Estimates for ideal, clean interfaces

* Hf2Ge(112) (I4/mcm) on a Ti2AlN(0001) (P63/mmc) substrate: ML-r²SCAN+rVV10 work of separation 3.9 J/m²
* Pb(111)/CaCO3(10−14): ML-r²SCAN+rVV10 (remark: this method failed a lab check: a work of adhesion's change between two substrates) work of separation 0.35 J/m²
* RbLaSe2(10-14) (R-3m) on a BaF2(110) (Fm-3m) substrate: ML-r²SCAN+rVV10 work of separation 0.65 J/m²
* Zr2Ni(211) (I4/mcm) on a LaSb(100) (Fm-3m) substrate: ML-r²SCAN+rVV10 work of separation 1.92 J/m²
* LiAlGe(110) (F-43m) on a BaSnO3(100) (Pm-3m) substrate: ML-r²SCAN+rVV10 work of separation 1.91 J/m²
* CaMg2N2(10-11) (P-3m1) on a La2O2S(0001) (P-3m1) substrate: ML-r²SCAN+rVV10 work of separation 0.98 J/m²
* BaAl2O4(0001) (P6322) on a Ga2O3(10-11) (R-3c) substrate: ML-r²SCAN+rVV10 work of separation 2.41 J/m²
* NbAs(103) (I41md) on a KDyS2(0001) (R-3m) substrate: ML-r²SCAN+rVV10 (remark: this method failed a lab check: work of separation) work of separation 0.29 J/m²
* Fm-3m KCl(110) on Pnnm FeSe2(101): ML-r²SCAN+rVV10 work of separation 0.32 J/m²
* Pt3Ge(101) (I4/mcm) on a SiO2(10-10) (P3221) substrate: ML-r²SCAN+rVV10 (remark: this method failed a lab check: work of separation) work of separation 2.11 J/m²
* CoAl(110) (Pm-3m) on a Bi2Se3(0001) (R-3m) substrate: ML-r²SCAN+rVV10 (remark: this method failed a lab check: work of separation) work of separation 1.14 J/m²
* Nb4AlC3(0001) (P63/mmc) on a CdTe(111)B (F-43m) substrate: ML-r²SCAN+rVV10 (remark: this method failed a lab check: work of separation) work of separation 2.59 J/m²
* F-43m BN(110) on Pnma InSbS3(001): ML-r²SCAN+rVV10 work of separation 0.4 J/m²
* K(110) (Im-3m) on a Ca2Ta2O7(110) (Fd-3m) substrate: ML-r²SCAN+rVV10 (remark: this method failed a lab check: work of separation) work of separation 0.67 J/m²
* CoAl(110)/B-ended Ta2B(001): ML-r²SCAN+rVV10 (remark: this method has passed no lab check, and failed one on pairs that react) work of separation 4.2 J/m²
* P3112 V6C5(0001) on P-3m1 MgBr2(0001): ML-r²SCAN+rVV10 (remark: this method failed a lab check: work of separation) work of separation 0.2 J/m²